A fitted model's guesses for possibly hypothetical materials:

Be₃Al₂Si₃As₈ (space group I4̄3m) | ML-PBEsol | E_f: -0.23 eV atom⁻¹